Task: estimate the ML-r2SCAN result for amorphous SiTiNbOx (Si:Ti:Nb = 39:34:27) (remark: a learned potential made the glass).
Answer: static dielectric constant 12.1

Q: What does ML-r2SCAN give for Ag–W–Sb glass (58 at.% Ag, 29 at.% W and 13 at.% Sb) (remark: a learned potential made the glass)?
A: The static dielectric constant is 19.5.

Q: What does ML-r2SCAN give for amorphous AlNbBZrOx (Al:Nb:B:Zr = 53:34:8:5) (remark: a learned potential made the glass)?
A: The static dielectric constant is 13.1.

Task: estimate the ML-r2SCAN result for amorphous Zr17Hf8Te41Se34 (remark: a learned potential made the glass).
Answer: static dielectric constant 21.9

Q: What does ML-r2SCAN give for amorphous GaZrOx (Ga:Zr = 70:30) (remark: a learned potential made the glass)?
A: The static dielectric constant is 14.6.

Q: What does ML-r2SCAN give for amorphous WBaCaOx (W:Ba:Ca = 75:13:12) (remark: a learned potential made the glass)?
A: The static dielectric constant is 10.3.

Task: estimate the ML-r2SCAN result for amorphous Ge–Si–Te (11 at.% Ge, 30 at.% Si and 59 at.% Te) (remark: a learned potential made the glass).
Answer: static dielectric constant 12.4

Task: estimate the ML-r2SCAN result for amorphous InZnSiOx (In:Zn:Si = 44:41:15) (remark: a learned potential made the glass).
Answer: static dielectric constant 13.0

Q: What does ML-r2SCAN give for amorphous silicon barium zirconium oxide (Ba/(Si+Ba+Zr) = 0.14, Zr/(Si+Ba+Zr) = 0.03) (remark: a learned potential made the glass)?
A: The static dielectric constant is 5.82.

Task: estimate the ML-r2SCAN result for amorphous Al89Mg11 oxide (remark: a learned potential made the glass).
Answer: static dielectric constant 8.6

Task: estimate the ML-r2SCAN result for amorphous TeBaSiOx (Te:Ba:Si = 66:24:10) (remark: a learned potential made the glass).
Answer: static dielectric constant 16.1

Q: What does ML-r2SCAN give for amorphous Ge16S52Se32 (remark: a learned potential made the glass)?
A: The static dielectric constant is 5.96.

Task: estimate the ML-r2SCAN result for amorphous Bi52W19La18Te11 oxide (remark: a learned potential made the glass).
Answer: static dielectric constant 21.8

Task: estimate the ML-r2SCAN result for amorphous Ge–Sb–Te–Se (35 at.% Ge, 20 at.% Sb, 14 at.% Te and 31 at.% Se) (remark: a learned potential made the glass).
Answer: static dielectric constant 27.7

Q: What does ML-r2SCAN give for amorphous Te–Se (21 at.% Te and 79 at.% Se) (remark: a learned potential made the glass)?
A: The static dielectric constant is 14.1.

Q: What does ML-r2SCAN give for amorphous Si-Zr-O-N (cation ratio Si:Zr = 91:9, N/(N+O) = 0.35) (remark: a learned potential made the glass)?
A: The static dielectric constant is 6.42.